Machine-learning estimates (not first-principles results):

ML-r2SCAN+rVV10 run on gold(100) (Fm-3m)/ytterbium(100) (Fm-3m) stack (remark: this method failed a lab check) finished: work of separation = 3.3 J/m²
ML-r2SCAN meta-GGA run on a-ZrO2 with an AlMo overlayer, with 2 O/nm² at the interface (remark: a learned potential made the glass; this method failed a lab check) finished: effective work function = 3.8 eV